Predictions of a model fitted to DFT (not first-principles results).

ML-r2SCAN gives PaNi₂B₂C (P1̄) a Poisson's ratio (μ) of 0.321.